{"compound": "Si0.77Zr0.18B0.05O1.388N0.391 glass", "method": "ML-r2SCAN+rVV10", "remark": "a learned potential made the glass", "density [g/cm³]": 2.9}
{"compound": "Si0.84Ta0.16O0.773N0.871 glass", "method": "ML-r2SCAN+rVV10", "remark": "a learned potential made the glass", "density [g/cm³]": 4.0}
{"compound": "As31Nb34Se35 glass", "method": "ML-r2SCAN+rVV10", "remark": "a learned potential made the glass", "density [g/cm³]": 5.7}
{"compound": "57.1ZrO2-22HfO2-9.9Y2O3-11SiO2 glass (mol%)", "method": "ML-r2SCAN+rVV10", "remark": "a learned potential made the glass", "density [g/cm³]": 6.0}
{"compound": "Si0.85Ca0.15O0.794N0.704 glass", "method": "ML-r2SCAN+rVV10", "remark": "a learned potential made the glass", "density [g/cm³]": 2.8}
{"compound": "49.7TiO2-24.2La2O3-19.9ZrO2-6.2SiO2 glass (mol%)", "method": "ML-r2SCAN+rVV10", "remark": "a learned potential made the glass", "density [g/cm³]": 5.2}
{"compound": "81.9SiO2-6.4Al2O3-11.7GeO2 glass (mol%)", "method": "ML-r2SCAN+rVV10", "remark": "a learned potential made the glass", "density [g/cm³]": 2.4}
{"compound": "amorphous Al68B15La9N8 oxide", "method": "ML-r2SCAN+rVV10", "remark": "a learned potential made the glass", "density [g/cm³]": 3.5}